Values estimated by a neural network for materials that may not exist (not calculations):

## Cr3W on amorphous Al2O3
ML-r2SCAN results
remark: a learned potential made the glass; this method failed a lab check
effective work function: 4.06 eV

## PtSi₃/amorphous ZrO₂ interface
ML-r2SCAN results
remark: a learned potential made the glass; this method failed a lab check
effective work function: 3.87 eV

## largely disordered Be₃Ni/amorphous HfO₂ interface, with 2 O/nm² at the interface
ML-r2SCAN results
remark: a learned potential made the glass; this method failed a lab check
effective work function: 3.71 eV

## crystalline RuWN₂/amorphous HfO₂ interface, with 7 O/nm² at the interface
ML-r2SCAN results
remark: a learned potential made the glass; this method failed a lab check
effective work function: 5.50 eV

## Ta₃Mg/amorphous SiO₂ interface
ML-r2SCAN results
remark: a learned potential made the glass; this method failed a lab check
effective work function: 3.40 eV

## RuRe/amorphous Al₂O₃ interface
ML-r2SCAN results
remark: a learned potential made the glass; this method failed a lab check
effective work function: 4.40 eV

## CrW/amorphous ZrO₂ interface
ML-r2SCAN results
remark: a learned potential made the glass; this method failed a lab check
effective work function: 4.07 eV

## largely disordered Al3Ru on amorphous HfO2 with 4.5 O/nm² between them
ML-r2SCAN results
remark: a learned potential made the glass; this method failed a lab check
effective work function: 3.61 eV